Machine-learning estimates, not calculations

* anatase TiO2 in I4_1/amd, nearest-neighbor In_Ti–Zr_Ti pair: ML-hybrid DFT (HSE06) binding energy for E_F at the CBM (positive if bound) -0.05 eV
* rutile SnO2 in P4_2/mnm, nearest-neighbor Li_Sn–N_O pair: ML-predicted hybrid DFT (HSE06) binding energy for Li_Sn⁰ + N_O⁺⁴ -> (Li_Sn–N_O)⁺⁴ (positive if bound) 5.53 eV